We used a machine-learned model to estimate what the named method would give for every value below; these are not calculations or measurements. Some random noise has been added.

For Sb substituting for O directly beside the In-on-Ga substitution in β-Ga2O3, the pair dissociation energy (energy needed to split the neutral pair into isolated neutral defects) expected from ML-predicted HSE06 is -0.5 eV.
Q: What is the ML-predicted r2SCAN+rVV10 film-substrate work of separation (including relaxation, with the impurity remaining on the surface where it is more stable) for an interface holding B at an areal density of 10.2 nm^-2 between Cu(111) and Ga2O3(010) (β-gallia structure) (remark: this method failed a lab check: a work of adhesion's change between two substrates)? A: 1.9 J/m2.
The ML-predicted r2SCAN result for the solute segregation energy (energy with the dopant at its preferred interface site less that with it in the semiconductor) of a single Zn interstitial at an interface site in the amorphous Hf0.6Mg0.4O1.6/Si(001) stack (remark: an idealized interface; a learned potential made the glass) is about -1.2 eV.
Here the interstitial detachment energy (cost of moving the added interstitial far from the cluster, all species neutral) for the Fe interstitial added to a vacancy with three Sn on neighbouring lattice sites in Si is given by ML-predicted HSE06 as 2.3 eV.
The entry for MgO(001) (rock salt structure) covered first with 4.3e14 Cl atoms per square centimetre and then with Ta(110) (remark: this method failed a lab check: a work of adhesion's change between two substrates) records the ML-predicted r2SCAN+rVV10 interfacial work of separation (both surfaces relaxed, impurity retained by the one that binds it more strongly) as about 0.53 J/m2.
For the Ag(001)/CdF2(111) (fluorite structure) junction incorporating 2.0e14 O atoms per square centimetre (remark: this method failed a lab check: a work of adhesion's change between two substrates), we find the ML-predicted r2SCAN+rVV10 work of separation after relaxation to be 0.82 J/m².
What does ML-predicted r2SCAN give for the work of separation (relaxed separated slabs minus the joined interface, per unit area, with the impurity on its preferred side) of a film of Mo(110) on MnP-type PtSi(111) with Cl impurities at 6.8e14 cm⁻² at the interface (remark: not checked against measurements)? 0.0 J/m2.
Method: ML-predicted HSE06; property: defect-defect binding energy; structure: Sb substituting for Se in the first coordination shell of interstitial vanadium in bulk 2H-WSe2 (remark: all defects neutral); value: 1.1 eV.
In the case of the Cu_Si substitutional defect immediately neighbouring Fe substituting for Ge in SiGe, ordered as zinc blende (the real alloy is random), the pair binding strength (energy by which the neutral pair lies below its separate neutral constituents) from ML-predicted HSE06 is 0.67 eV.
Method: ML-predicted HSE06; property: total complex binding energy (summed formation energies of the neutral constituents minus that of the neutral cluster); structure: the dopant-decorated vacancy BSb3V in germanium; value: 4.5 eV.
The table lists the ML-predicted HSE06 pair stabilization energy (energy saved by combining two neutral defects into a neutral complex) for a substitutional Sr atom directly beside a substitutional Nb atom in Ge as 2.8 eV.
For the Hf interstitial as a nearest neighbour of the O interstitial in SiGe, ordered as zinc blende (the real alloy is random) (remark: all defects neutral), we find the ML-predicted HSE06 binding energy to be about 1.2 eV.
The table lists the ML-predicted HSE06 association energy (energy released on pairing, with all species neutral) for interstitial Fe as a nearest neighbour of one Na atom in an interstitial position in Y2O3 (Ia-3) as 0.6 eV.
Here the work of separation for the Ag(111)/Mo5Si3(101) (W5Si3 structure) interface after the addition of 13.5 atoms/nm² of S (remark: this method has passed no lab check, and failed one on pairs that react) is given by ML-predicted r2SCAN+rVV10 as about 0.8 J/m2.
Method: ML-predicted HSE06; property: interstitial trapping energy; structure: silicon containing interstitial Ta attached to a vacancy decorated with four N on adjacent substitutional sites (remark: all defects neutral); value: 0.7 eV.
For bulk hexagonal BN with interstitial W sitting right next to a single Y atom replacing B, ML-predicted HSE06 gives the neutral complex binding energy as about 1.6 eV.
ML-predicted HSE06 | interstitial Ru in the first coordination shell of one Ni atom in place of a host Cd atom in CdTe (remark: all defects neutral) | defect-pair binding energy | about 1.64 eV
